| formula | space group | theory | electron effective mass [m0] |
|---|---|---|---|
| Gd3AsO7 | Cmcm | ML-r²SCAN | 0.7 |
| Tl2PtTe2S6 | P-3 | ML-r2SCAN+rVV10 | 0.6 |
| CsAsP2O8 | P-3 | ML-r²SCAN | 1.5 |
| CdAt2 | P-43m | ML-r²SCAN | 0.16 |
| TaCl5 | C2/m | ML-r2SCAN+rVV10 | 3 |
| Ca3Bi2F12 | P1 | ML-r²SCAN | 2.5 |
| Zn3Sc2Al4O12 | C2/m | ML-r2SCAN+U | 0.4 |
| KNd2Tl4Ag2Cl13 | C2/m | ML-r2SCAN+rVV10 | 1.1 |
| NaLiSnH6 | P4_2nm | ML-r²SCAN | 0.4 |
| FrCs3Se12S12 | P2_1/c | ML-r2SCAN+rVV10 | 2.7 |
| Nb2VO5 | C2/c | ML-r²SCAN | 2.0 |
| Ca3Cr3(PO4)4 | P-1 | ML-r2SCAN+U | 14 |
| Mg2YWO6 | P2_1/c | ML-r2SCAN+U | 2.5 |
| Y2MnZnAs2O2 | R32 | ML-r²SCAN | 1.2 |
| YTa7O19 | P-1 | ML-r²SCAN | 1.2 |
| Bi24ScGa7O48 | Cm | ML-r²SCAN | 0.7 |
| Rb2SrMnBr6 | P-3m1 | ML-r2SCAN+U+rVV10 | 4 |
| O10H10Br2HgN2 | Pnnm | ML-r2SCAN+rVV10 | 1.2 |
| Ba6CaAs2PCl5 | C2/m | ML-r2SCAN+rVV10 | 0.5 |
| RbCaScP2Se7 | P2_1/m | ML-r2SCAN+rVV10 | 1.4 |
| Mg4MnO5 | I4/m | ML-r2SCAN+rVV10 | 0.4 |
| CaAgAsSe3 | P2_1/m | ML-r2SCAN+rVV10 | 0.27 |
| LaV3Bi2Te3O18 | P-1 | ML-r2SCAN+U | 5 |
| ScY3F12 | R-3c | ML-r²SCAN | 18 |